Surrogate-model predictions

Formula  Symmetry  System  Method  Migration barrier [eV]
InP  F-43m  S migration by the interstitial mechanism, zinc-blende, charge -2  estimated r2SCAN meta-GGA  1.11